These calculated values have been blurred a little, so none is exact

With approximate HSE06, we obtain for the N_O-La_Hf associate in monoclinic hafnia (remark: La_Hf–N_O(+2) has rearranged away from the named sites; the host may rearrange around La_Hf–N_O(+2); La_Hf–N_O(+1) has rearranged away from the named sites; the host may rearrange around La_Hf–N_O(+1)) a (+2/+1) double donor level above the valence band of 1.52 eV.